{"compound": "monoclinic BaLaMnS4", "space_group": "C2/m", "system": "pair of Mn_Ba and Ba_Mn antisite defects, charge: 0", "method": "ML-r2SCAN+rVV10", "energy to exchange two nearby atoms [eV]": 2.8}
{"compound": "HfAlYOxNy glass (Hf:Al:Y = 57:27:16, O:N = 50:50)", "method": "ML-r2SCAN+rVV10", "remark": "a learned potential made the glass", "Young's modulus [GPa]": 153}